Surrogate-model predictions

Task: estimate the ML-estimated HSE06 result for Ga_Ge with a neighbouring V_Ge in charge state 0 in Ge (diamond-cubic).
Answer: energy barrier for diffusion (excluding formation) 1.06 eV

Task: estimate the ML-predicted HSE06 result for Sn interstitial in the 0 charge state in AlAs [F-43m] (zinc-blende).
Answer: migration barrier 1.03 eV

Q: What does ML-r2SCAN give for Cr on C moving with a neighbouring V_C in the -1 charge state in C (diamond-cubic)?
A: The migration barrier is 7.77 eV.

Task: estimate the ML-estimated HSE06 result for the Mo interstitial [+3] in hafnon, HfSiO4.
Answer: activation energy for migration 1.04 eV

Q: What does ML-r2SCAN give for interstitial Ru diffusion in GaP [F-43m] (zinc-blende, charge +3)?
A: The migration enthalpy is 1.45 eV.

Task: estimate the ML-estimated r2SCAN result for Ta on interstitial sites [+2] in LaAlO3 [R-3c] (rhombohedral).
Answer: migration barrier 2.01 eV

Q: What does ML-r2SCAN give for Co migration by the interstitial mechanism in Si2N2O [Cmc21] (orthorhombic, charge +2)?
A: The migration energy is 0.43 eV.

Task: estimate the ML-estimated HSE06 result for Mn(i) with charge +4 in β-Ga2O3.
Answer: migration barrier 1.21 eV